Surrogate-model predictions for possibly hypothetical materials (not first-principles results).

1. Pd2ZnAl4 in P4/mmm, No. 123: ML-r²SCAN N(E_F) 0.279 per eV per atom
2. Mg3Ni2Ge in Fd-3m: ML-r²SCAN N(E_F) 0.422 per eV per atom
3. Zr6WRh5 in Immm, No. 71: ML-r²SCAN N(E_F) 0.75 per eV per atom
4. BaTi12Al5In10 in R-3m, No. 166: ML-r²SCAN N(E_F) 0.501 per eV per atom
5. La3Ir2Zn2Si4 in Immm, No. 71: ML-r²SCAN N(E_F) 0.507 per eV per atom
6. HoHf2AlCo2Pd3 in P-31c, No. 163: ML-r²SCAN N(E_F) 0.508 per eV per atom
7. Bi6Ru5Pd in Immm, No. 71: ML-r²SCAN N(E_F) 0.491 per eV per atom
8. Sr4ScAg3 in Pmmm, No. 47: ML-r²SCAN N(E_F) 0.85 per eV per atom
9. Ti4CuAl in Cmmm: ML-r²SCAN N(E_F) 0.73 per eV per atom
10. LaSi2Cu2 in P4/nmm, No. 129: ML-r²SCAN N(E_F) 0.304 per eV per atom
11. Cu3InO4 in I-42m, No. 121: ML-r²SCAN N(E_F) 0.313 per eV per atom
12. La5Sc5Al2Ge2Pd2 in I4/mcm: ML-r²SCAN N(E_F) 0.664 per eV per atom
13. Th5Bi3 in P63/mcm: ML-r2SCAN+rVV10 N(E_F) 0.87 per eV per atom
14. La3CoBi in Pnma, No. 62: ML-r2SCAN+rVV10 N(E_F) 0.583 per eV per atom
15. LaRu2AlTe in I4mm, No. 107: ML-r²SCAN N(E_F) 0.454 per eV per atom
16. BaCu4F12 in Im-3m, No. 229: ML-r²SCAN N(E_F) 0.146 per eV per atom